Properties predicted by machine learning for possibly hypothetical materials (not simulated directly).

TlEuBr3 (Cmcm) by ML-r2SCAN+rVV10 -> highest Γ-point LO phonon wavenumber 163 cm-1
SrSi3IrPd5 (Pmmm, #47) by ML-DFT-r2SCAN -> elastic stiffness C66 68.5 GPa